Rough figures, taken from calculations and perturbed at random

compound & symmetry & system & functional & remark & result \\
\hline
monoclinic HfO2 & - & N in place of one O atom paired with a H_i interstitial & approximate HSE06 & the host may rearrange around N_O–H_i(+5); N_O–H_i(+5) may not be converged & +5/+2 thermodynamic level (from VBM) 0.87 eV \\
4H-SiC & P63mc & P replacing a C atom beside a F_C substitution & approximate HSE06 & F_C–P_C(+4) may not be converged & binding energy (positive if they attract) (F_C(+3) + P_C(+1) → F_C–P_C(+4)) -1.2 eV \\